Zn2GeS2 (Imm2), (110) surface by ML-DFT (r2SCAN) => γ$_{surf}$ 0.54 J m⁻²
monoclinic Ga1 Ge3 Zr4 (#6), (001) face by ML-DFT (r2SCAN) => γ$_{surf}$ 1.57 J m⁻²